Machine-learning estimates, not calculations

compound  method  remark  ideal work of separation (W_sep) [J m-2]
Pt₅Se₄(001)/RuGe(110) interface  ML-estimated r²SCAN+rVV10  this method failed a lab check: work of separation  1.6